Estimates, from a fitted model

For each compound: ML-estimated average atomic volume [Å³ per atom]; ML-estimated Debye θ [K]
LiSm3CoH7O7: 9.5, 406
Si7H5Cl6OPr: 21, 227
KCdH4SO6F: 11.5, 314
FeH4ClO6F: 10.6, 351
Cs2NaNdIrF10: 16.9, 226
Cd0.25Hg0.75S: 25, 171
PbHg6As4Cl6: 26, 148
Na6H11S3Li: 13.5, 382
LiAlCuSe3: 22, 243
V0.97Co0.03Sb2: 20, 256
Hf0.5Zr0.5SiO4: 10.9, 648
K9RbEu3Pd2Cl23: 29, 179
LiNdO2: 12.9, 416
Br3F2Gd4In (space group P21/m): 26, 192
LaSnPd (space group Pnma): 24, 231
LaB2C: 12.8, 560
Ce2P3H5O10: 12.0, 393
Na4Ru1.5W0.5Cl10O: 23, 192
VAs2Mn2O9: 12.6, 406
PtH6C2I2 (space group C2/c): 15.7, 157
RbMg13: 26, 353
FeVCuO5: 11.9, 422
Rb4H4W5Se2O23: 14.6, 249
RbBiAs4O12: 14.3, 334